Estimates for ideal, clean interfaces

| formula | functional | remark | result |
|---|---|---|---|
| film of hexagonal YSi2(10-10) on orthorhombic PbBr2(001) | estimated r2SCAN+rVV10 | this method failed a lab check: work of separation | interface separation energy 0.37 J m-2 |
| film of cubic TiN(100) on rhombohedral B6P(10-11) | estimated r2SCAN+rVV10 | this method failed a lab check: work of separation | interface separation energy 1.78 J m-2 |
| Cmc21 MoP2(010) on P63mc AlN(11-20) | estimated r2SCAN+rVV10 | this method failed a lab check: work of separation | interface separation energy 1.19 J m-2 |
| Cmcm NaAlF4(010) on I-43d Bi4Si3O12(110) | estimated r2SCAN+rVV10 | - | interface separation energy 0.5 J m-2 |
| film of monoclinic SrGa4O7(100) on orthorhombic LaGaO3(110) | estimated r2SCAN+rVV10 | - | interface separation energy 2.23 J m-2 |
| film of orthorhombic Pd2B(010) on trigonal ZrSe2(0001) | estimated r2SCAN+rVV10 | this method failed a lab check: work of separation | interface separation energy 0.96 J m-2 |
| Ce(001) on top of lithiophosphate-type Li3PO4(010) | estimated r2SCAN+rVV10 | this method failed a lab check: a work of adhesion's change between two substrates | work of interfacial separation per unit area 0.71 J m-2 |
| film of hexagonal Co(10-11) on tetragonal MgTa2O6(100) | estimated r2SCAN+rVV10 | this method failed a lab check: work of separation | interface separation energy 1.28 J m-2 |
| Rh(111) on top of orthorhombic perovskite-type YAlO3(010) | estimated r2SCAN+rVV10 | this method failed a lab check: a work of adhesion's change between two substrates | work of interfacial separation per unit area 2.26 J m-2 |
| film of cubic V3Sb(100) on cubic Ge(111) | estimated r2SCAN+rVV10 | this method failed a lab check: work of separation | interface separation energy 2.82 J m-2 |
| Sr(001) on top of rock salt-type TiC(110) | estimated r2SCAN+rVV10 | this method has passed no lab check, and failed one on pairs that react | work of interfacial separation per unit area 2.21 J m-2 |
| film of tetragonal CuGaSe2(103) on tetragonal Cu2CdGeSe4(103) | estimated r2SCAN+rVV10 | - | interface separation energy 0.88 J m-2 |